{"formula": "GaCrTi3Se8", "sg": "R3m, rhombohedral", "xc": "ML-DFT (r2SCAN)", "bulk elastic modulus [GPa]": 56}
{"formula": "Zr7Al23Fe7W", "sg": "P-31m, trigonal", "xc": "ML-DFT (r2SCAN)", "bulk elastic modulus [GPa]": 124}